Values estimated by a neural network for real and hypothetical materials (not first-principles results)

ML-r2SCAN+U predicts that Mn₂Ti₃O₈ in P6₃ has a bulk modulus B0 of 143 GPa. ML-r2SCAN meta-GGA predicts that BiTaVCoIr₂Sn₃ in Cc has a bulk modulus B0 of 151 GPa. ML-r2SCAN meta-GGA predicts that AlCoWO6 in C2/c has a bulk modulus B0 of 218 GPa. ML-r2SCAN meta-GGA predicts that NdRu₂GeC in Cmcm has a bulk modulus B0 of 177 GPa. ML-r2SCAN+U gives SrCuO₂ in P4₂/mmc a bulk modulus B0 of 121 GPa. ML-r2SCAN+U predicts that Ba2NdMoO6 in P-1 has a bulk modulus B0 of 133 GPa. ML-r2SCAN meta-GGA gives Sr₂HfTaO₆ in Fm3̄m a bulk modulus B0 of 187 GPa. ML-r2SCAN+rVV10 gives CdPtO₂(OH)₂ in P2₁/c a bulk modulus B0 of 133 GPa. ML-r2SCAN meta-GGA predicts that Cr₅Ge in C2/m has a bulk modulus B0 of 94 GPa. ML-r2SCAN meta-GGA predicts that MgCdZn2Te4 in Pmmn has a bulk modulus B0 of 41.6 GPa. ML-r2SCAN meta-GGA gives Sr₂Bi₂S₅ in P3̄m1 a bulk modulus B0 of 30.6 GPa. ML-r2SCAN meta-GGA predicts that YZrFeSb₃ in P6₃/mmc has a bulk modulus B0 of 77 GPa. ML-r2SCAN meta-GGA gives PN₉S in P2₁/c a bulk modulus B0 of 9.2 GPa. ML-r2SCAN meta-GGA gives P₃O₇ in I4/mmm a bulk modulus B0 of 63 GPa. ML-r2SCAN meta-GGA gives SrTi₆Nb₂O₅ in P3̄1m a bulk modulus B0 of 170 GPa. ML-r2SCAN meta-GGA predicts that ThCo₂P₂ in I4/mmm has a bulk modulus B0 of 164 GPa. ML-r2SCAN meta-GGA predicts that BeSi₁₈Ge₁₂As₅Rh in C2/c has a bulk modulus B0 of 84 GPa. ML-r2SCAN meta-GGA gives Cd₃Ga₂Si₂P₄S₄ in P4̄ a bulk modulus B0 of 62 GPa. ML-r2SCAN+rVV10 gives MgGa₂Te₃S in P1 a bulk modulus B0 of 34.7 GPa. ML-r2SCAN+U predicts that CuGaTeO₆ in P4₂nm has a bulk modulus B0 of 204 GPa. ML-r2SCAN meta-GGA predicts that Ag₂InBS₄ in I4̄ has a bulk modulus B0 of 74 GPa. ML-r2SCAN meta-GGA gives Mg₄MnTaN₆ in C2/m a bulk modulus B0 of 187 GPa. ML-r2SCAN+U+rVV10 predicts that NiSi₃O₈ in R3̄m has a bulk modulus B0 of 76 GPa. ML-DFT (PBEsol) gives Ta₃CoN in P4̄ a bulk modulus B0 of 275 GPa.